Surrogate-model predictions

Q: What does estimated r2SCAN+rVV10 give for tungsten carbide (101̄1)/barium stannate (100) (remark: this method failed a lab check: work of separation)?
A: The ideal work of separation (W_sep) is 2.9 J m-2.

Q: What does estimated r2SCAN+rVV10 give for Fm-3m Rh(100) on Pm-3m BaSnO3(100) (remark: this method failed a lab check: work of separation)?
A: The ideal work of separation (W_sep) is 2.34 J m-2.

Q: What does estimated r2SCAN+rVV10 give for Fm-3m TaN(100) on Pm-3m ScPd3(100)?
A: The ideal work of separation (W_sep) is 2.81 J m-2.

Task: estimate the estimated r2SCAN+rVV10 result for pentamolybdenum trisilicide (110)/trigonal silica(011̄1) (remark: this method failed a lab check: work of separation).
Answer: ideal work of separation (W_sep) 2.07 J m-2

Task: estimate the estimated r2SCAN+rVV10 result for Pnma ZrGe(110) on P63mc ZnO(10-10) (remark: this method failed a lab check: work of separation).
Answer: ideal work of separation (W_sep) 1.76 J m-2

Task: estimate the estimated r2SCAN+rVV10 result for Nb₂AlC(0001)/palladium monogermanide (111).
Answer: ideal work of separation (W_sep) 4.04 J m-2

Task: estimate the estimated r2SCAN+rVV10 result for vanadium(110)/thorium dioxide (110) (remark: this method failed a lab check: work of separation).
Answer: ideal work of separation (W_sep) 1.72 J m-2

Task: estimate the estimated r2SCAN+rVV10 result for aluminum(111)/rubidium hydride (110) (remark: this method failed a lab check: work of separation).
Answer: ideal work of separation (W_sep) 0.59 J m-2

Q: What does estimated r2SCAN+rVV10 give for scandium monosulfide (100)/gallium antimonide (110) (remark: this method failed a lab check: work of separation)?
A: The ideal work of separation (W_sep) is 0.71 J m-2.

Q: What does estimated r2SCAN+rVV10 give for palladium(100)/dimolybdenum carbide (101)?
A: The ideal work of separation (W_sep) is 4.2 J m-2.

Q: What does estimated r2SCAN+rVV10 give for hafnium tritelluride (001)/platinum(100)?
A: The ideal work of separation (W_sep) is 1.89 J m-2.

Task: estimate the estimated r2SCAN+rVV10 result for yttrium oxide (110)/gadolinium orthogallate (100).
Answer: ideal work of separation (W_sep) 1.92 J m-2

Task: estimate the estimated r2SCAN+rVV10 result for Pmmn Ag3Sn(001) on I4/m Nb5Te4(110).
Answer: ideal work of separation (W_sep) 0.85 J m-2

Task: estimate the estimated r2SCAN+rVV10 result for Pm-3m ZrRh3(100) on P63/mmc Zr2InN(0001).
Answer: ideal work of separation (W_sep) 5.69 J m-2

Q: What does estimated r2SCAN+rVV10 give for tantalum digermanide (101̄0)/TbHg(100)?
A: The ideal work of separation (W_sep) is 3.06 J m-2.

Task: estimate the estimated r2SCAN+rVV10 result for Zr₂Se(110)/lead(100).
Answer: ideal work of separation (W_sep) 2.08 J m-2